ML-r2SCAN gives Mo2 Ta5 W5 (space group No. 12) a real permittivity ε′ at 633 nm of -1.9.

ML-r2SCAN predicts that Ga2 Mn6 Pd4 Rh3 Sc8 (space group No. 139) has a real permittivity ε′ at 633 nm of 0.0.

ML-r2SCAN gives B6 Hf2 Nb1 (space group No. 191) a real permittivity ε′ at 633 nm of -0.4.

ML-r2SCAN gives Cr1 Hf4 Pt1 (space group No. 123) a real permittivity ε′ at 633 nm of 1.2.

ML-r²SCAN+rVV10 predicts that Hg1 Po1 Sb2 Sn1 Zn1 (space group No. 65) has a real permittivity ε′ at 633 nm of -2.9.

ML-r2SCAN gives C2 Sc1 Te2 Zr3 (space group No. 156) a real permittivity ε′ at 633 nm of 2.7.

ML-r²SCAN+U gives Mn2 Nd1 S5 Sr1 (space group No. 123) a real permittivity ε′ at 633 nm of 7.2.

ML-r2SCAN predicts that Al2 Cu1 Sn1 (space group No. 123) has a real permittivity ε′ at 633 nm of -33.5.

ML-r2SCAN predicts that YGaGe4 (space group Immm) has a real permittivity ε′ at 633 nm of -13.4.

ML-r2SCAN gives niobium arsenide (space group No. 109) a real permittivity ε′ at 633 nm of 9.9.

ML-r2SCAN predicts that In6 Ni3 Sm1 (space group No. 59) has a real permittivity ε′ at 633 nm of 2.1.

ML-r2SCAN gives Ti3Mn6Al2Pt32C (space group C2/m) a real permittivity ε′ at 633 nm of -0.5.

ML-r2SCAN predicts that Ca1 La1 Ra2 Te4 (space group No. 10) has a real permittivity ε′ at 633 nm of 4.8.

ML-r2SCAN gives Ag1 Co6 Gd1 Mo3 Pt3 (space group No. 147) a real permittivity ε′ at 633 nm of 0.9.

ML-r2SCAN predicts that Mg3 Ni1 Pd12 (space group No. 123) has a real permittivity ε′ at 633 nm of -11.7.

ML-r2SCAN predicts that In3 Mg4 Pt2 (space group No. 12) has a real permittivity ε′ at 633 nm of -9.5.

ML-r2SCAN predicts that Ti3 Zn1 (space group No. 139) has a real permittivity ε′ at 633 nm of -1.8.

ML-r2SCAN predicts that Al1 Os3 Sc2 (space group No. 194) has a real permittivity ε′ at 633 nm of -3.8.

ML-r²SCAN+rVV10 gives Bi1 Sn1 Ti2 (space group No. 99) a real permittivity ε′ at 633 nm of 4.5.

ML-r2SCAN predicts that Si1 Zn3 (space group No. 223) has a real permittivity ε′ at 633 nm of -21.4.

ML-r2SCAN gives MgTi8Al8Ga2Ru3 (space group P1) a real permittivity ε′ at 633 nm of 1.5.

ML-r2SCAN gives Ag6Zn3Ga2 (space group R-3m) a real permittivity ε′ at 633 nm of -24.8.

ML-r2SCAN gives TaGaSi8Ni6Pt6 (space group C2/m) a real permittivity ε′ at 633 nm of 5.0.

ML-r2SCAN predicts that Ag2 Al1 Mg1 (space group No. 123) has a real permittivity ε′ at 633 nm of -10.0.